Neural-network predictions for known or invented materials (not simulated directly)

1. AlAsTeZn (R3m, No. 160): ML-DFT (r2SCAN) crystal binding energy relative to isolated atoms 3.1 eV per atom
2. Hf2GeS (Cmcm): ML-DFT (r2SCAN) imaginary part of the dielectric constant due to interband transitions at 1 eV 29
3. Au3Hf2Ir (P4mm, No. 99): ML-DFT (r2SCAN) volume 18 Å³ per atom
4. Au6La5Mg10Mn4Pb10 (C2/m, No. 12): ML-DFT (r2SCAN) density of states at the Fermi level 0.28 per eV per atom